Properties predicted by machine learning

[ML-r²SCAN+rVV10] CuPdVP2 (P-4m2), (103) surface: specific surface energy = 1.2 J/m²
[ML-hybrid DFT (HSE06)] Sb3Ir2Zn2P4 (P-3m1): predicted band gap Eg = 0.0 eV
[ML-r²SCAN+rVV10 with HSE06 band edges] film of C49 ZrSi2(010) on hexagonal K3Sb(0001) (remark: this method failed a lab check): n-type Schottky barrier = 0.2 eV
[ML-DFT (r2SCAN)] Sn26Pd27Zr25 (R3): predicted band gap Eg = 0.0 eV
[ML-DFT (r2SCAN)] Ag2ZnSnS4 (I-4): electronic part of the relative permittivity at the r²SCAN level = 6.8
[ML-r²SCAN+rVV10] Nb(110) on YF3(111) (β-YF3 structure) (remark: this method failed a lab check): work of separation = 1.0 J/m²
[ML-r²SCAN+rVV10] AuCu3-type TmIn3(100) grown on tetragonal Sr4P2O(001), coincidence cell 3 (remark: this method failed a lab check): work of separation = 1.0 J/m²
[ML-r²SCAN+rVV10] cubic CdTe(110) grown on hexagonal Li3P(10-10), coincidence cell 3 (remark: this method failed a lab check): work of separation = 0.5 J/m²
[ML-r²SCAN with HSE06 band edges] ScAg3GeO5 (P2/c), Ge self-interstitial, in the growth that favours it most (remark: further charges may be stable): defect formation energy E^f for a mid-gap Fermi level = 4.7 eV
[ML-r²SCAN+D3] a-Ga0.23Te0.23S0.54 (remark: a learned potential made the glass): energy of formation per atom = -0.4 eV/atom
[ML-r²SCAN+rVV10 with HSE06 band edges] single-layer WSi2N4 supported on As(0001) (remark: this method failed a lab check): n-type Schottky barrier = 1.5 eV
[ML-r²SCAN+rVV10 with HSE06 band edges] fluorite-structured CeO2(110)–Re(0001) interface: n-type Schottky barrier = 0.7 eV
[ML-r²SCAN with HSE06's shift] a-Hf0.51Te0.49O2 (remark: a learned potential made the glass; this method failed a lab check): predicted Tauc gap = 3.9 eV
[ML-r²SCAN+rVV10] Rb6CoSb (P-6m2): CBM effective mass = 0.4 m_e
[ML-hybrid DFT (HSE06)] V2Mg3O8 (Cmce), (010) surface, from the bulk band edges: ionisation energy = 9.5 eV
[ML-r²SCAN with HSE06's shift] a-Si0.05Sb0.23Te0.07Se0.65 (remark: a learned potential made the glass; this method failed a lab check): predicted Tauc gap = 1.3 eV
[ML-DFT (r2SCAN)] Ir2Sc2Y (I4/mmm), (103) surface: specific surface energy = 1.4 J/m²
[ML-r²SCAN and r²SCAN+rVV10] UK3S4 (P2/c): high-frequency dielectric constant ε∞ = 4.4
[ML-DFT (r2SCAN)] AgNi7Cu4Ga3Al12Sr2 (C2/m): free-carrier plasma frequency = 4.3 eV
[ML-DFT (r2SCAN)] CdNdCuS3 (Pnma) (remark: 4f levels left out): predicted band gap Eg = 1.5 eV
[ML-DFT (r2SCAN)] a-Si0.73Ti0.19P0.08O2.04 (remark: a learned potential made the glass): low-frequency dielectric constant = 5.1
[ML-r²SCAN+U] MnSe2O5 (C2/c): predicted band gap Eg = 2.8 eV
[ML-hybrid DFT (HSE06)] SrCrP2O8 (P-1): predicted band gap Eg = 1.8 eV
[ML-r²SCAN+rVV10 with HSE06 band edges] film of C40 NbGe2(0001) on hexagonal MoTe2(0001), coincidence cell 2 (remark: this method failed a lab check): n-type Schottky barrier = 0.3 eV
[ML-DFT (r2SCAN)] HfCu2O4 (I41/a): isotopically pure average lattice thermal conductivity at room temperature (r2SCAN, BTE) = 12 W/mK
[ML-DFT (r2SCAN)] amorphous Fe88Li12 (remark: a learned potential made the glass; the modulus is about 15% above a fully relaxed glass's): Young's modulus E = 122 GPa
[ML-DFT (r2SCAN)] InAu5K3 (Imma), (101) surface: r²SCAN adsorption energy of H2O = -0.7 eV
[ML-r²SCAN+rVV10] berlinite-structured AlPO4(10−12)–Sb(0001) interface (remark: this method failed a lab check): work of separation = 0.2 J/m²
[ML-hybrid DFT (HSE06)] ThAu2P2 (P-3m1): predicted band gap Eg = 0.3 eV
[ML-DFT (r2SCAN)] amorphous Ta35Ti34Te16Nb15 oxide (remark: a learned potential made the glass): low-frequency dielectric constant = 23
[ML-r²SCAN with HSE06 band edges] Cd2SeTe(001)/V3Pd interface (remark: this method failed a lab check): n-type Schottky barrier = 0.1 eV
[ML-DFT (r2SCAN)] largely disordered Ni3Zr/amorphous HfSiO4 (remark: a learned potential made the glass; this method failed a lab check): effective metal work function = 4.1 eV